Estimated by a model fitted to DFT

Bi(0001) on PtCoO2(01−12) (delafossite structure) was studied in estimated r²SCAN+rVV10 (remark: this method has passed no lab check, and failed one on pairs that react), where its work of separation equals 0.88 J m-2. the TaB2 (10-11)/PtSb (10-11) interface was studied in estimated r²SCAN+rVV10, where its work of separation equals 2.42 J m-2. Within estimated r²SCAN+rVV10, P-4m2 InGaP2(100) [zincblende (110)] on F-43m GaP(100) is found to have a work of separation of 0.98 J m-2. the In (001)/WP2 (111) interface was studied in estimated r²SCAN+rVV10, where its work of separation equals 1.66 J m-2. Within estimated r²SCAN+rVV10, the TaGe2 (0001)/InP (100) interface (remark: this method failed a lab check: work of separation) is found to have a work of separation of 2.03 J m-2. the Mo5Si3 (110)/Ti3B4 (001) interface was studied in estimated r²SCAN+rVV10, where its work of separation equals 3.51 J m-2. P4/mbm RbAlF4(001) on P-3m1 CaMg2As2(0001) was studied in estimated r²SCAN+rVV10, where its work of separation equals 0.22 J m-2. Cmcm TaB(010) on F-43m CdS(110) was studied in estimated r²SCAN+rVV10 (remark: this method failed a lab check: work of separation), where its work of separation equals 2.31 J m-2.